Machine-learning estimates, not calculations

## Fm$\bar{3}$m YSe (100) on top of C2/m Ni$_{3}$Sn$_{4}$ (100)
ML-r2SCAN+rVV10 results
work of separation: 1.94 J/m²

## Fm$\bar{3}$m Pb (111) on top of Fd$\bar{3}$m Ca$_{2}$Ta$_{2}$O$_{7}$ (100)
ML-r2SCAN+rVV10 results
remark: this method failed a lab check: work of separation
work of separation: 0.52 J/m²

## R3m InSe (0001) on top of Fm$\bar{3}$m CaSe (100)
ML-r2SCAN+rVV10 results
work of separation: 0.25 J/m²

## Fm-3m Pd(100) on P4/mbm Ta3B2(111)
ML-r2SCAN+rVV10 results
work of separation: 5.08 J/m²

## Fd$\bar{3}$m Pd$_{13}$Te$_{3}$ (100) on top of Pm$\bar{3}$m ScAl$_{3}$ (100)
ML-r2SCAN+rVV10 results
work of separation: 4.27 J/m²

## Fm$\bar{3}$m YH$_{2}$ (110) on top of F$\bar{4}$3m InP (110)
ML-r2SCAN+rVV10 results
remark: this method failed a lab check: work of separation
work of separation: 1.37 J/m²

## Pm$\bar{3}$m ScAl$_{3}$ (111) on top of F$\bar{4}$3m NiMnSb (100)
ML-r2SCAN+rVV10 results
work of separation: 2.94 J/m²

## Pm$\bar{3}$n Nb$_{3}$Pt (110) on top of I4$_{1}$/amd Mo$_{2}$N (001)
ML-r2SCAN+rVV10 results
work of separation: 4.26 J/m²